Machine-learning estimates, not calculations

cubic BP(100) covered by orthorhombic MgB$_4$(101) was studied in estimated r2SCAN+rVV10, where its work of separation per unit area equals 3.33 J m-2.

cubic Ar(110) covered by cubic PbSe(111) was studied in estimated r2SCAN+rVV10, where its work of separation per unit area equals 0.14 J m-2.

Within estimated r2SCAN+rVV10, orthorhombic ZrPtGe(100) covered by cubic Nb(110) is found to have a work of separation per unit area of 3.79 J m-2.

hexagonal VP(10$\bar{1}$0) covered by hexagonal LaGa$_2$(10$\bar{1}$2) was studied in estimated r2SCAN+rVV10, where its work of separation per unit area equals 1.82 J m-2.

tetragonal BiOBr(001) covered by tetragonal CuInSe$_2$(101) was studied in estimated r2SCAN+rVV10, where its work of separation per unit area equals 0.15 J m-2.

tetragonal La$_2$BiO$_2$(103) covered by trigonal TiTe$_2$(0001) was studied in estimated r2SCAN+rVV10, where its work of separation per unit area equals 0.68 J m-2.

cubic SrO(100) covered by orthorhombic V$_6$Si$_5$(010) was studied in estimated r2SCAN+rVV10 (remark: this method failed a lab check: work of separation), where its work of separation per unit area equals 1.25 J m-2.

Cmcm VB(010) on P21/m Ir4Si5(001) was studied in estimated r2SCAN+rVV10, where its work of separation per unit area equals 4.83 J m-2.